CoFeTi (013) surface (space group Imma, #74) / ML-r2SCAN / surface energy: 2.56 J/m2
AuN2P (111) surface (space group I-42d, #122) / ML-r2SCAN / surface energy: 0.75 J/m2
C10In4NbTi5 (0001) surface (space group P3m1, #156) / ML-r2SCAN / surface energy: 0.37 J/m2
Li2SnTa (114) surface (space group I4/mmm, #139) / ML-r2SCAN / surface energy: 0.96 J/m2
IrNi2O5 (011) surface (space group Pnna, #52) / ML-r2SCAN / surface energy: 1.23 J/m2
F4InLi (010) surface (space group Pbcn, #60) / ML-r2SCAN / surface energy: 0.51 J/m2
Br8CsI2PaSc2 (24-1) surface (space group C2/c, #15) / ML-r2SCAN+rVV10 / surface energy: 0.18 J/m2
Fe4In4K3 (001) surface (space group Immm, #71) / ML-r2SCAN+rVV10 / surface energy: 0.44 J/m2
Nb3Te4 (10-10) surface (space group P63/m, #176) / ML-r2SCAN+rVV10 / surface energy: 0.69 J/m2
Al4Co9Fe12Mg3 (0001) surface (space group R3m, #160) / ML-r2SCAN / surface energy: 1.79 J/m2
GaHg2RbSe4 (001) surface (space group I-42m, #121) / ML-r2SCAN+rVV10 / surface energy: 0.30 J/m2
Ca4Pr2AlIn2Ge9 (space group Pnma), (010) surface / ML-r2SCAN / surface energy: 0.77 J/m2